Approximate values from a learned model for possibly hypothetical materials (not simulated directly):

When a ScSb contact on ZnS(001) is calculated with ML-r²SCAN, the interface energy E<sub>int</sub> is -0.4 J/m².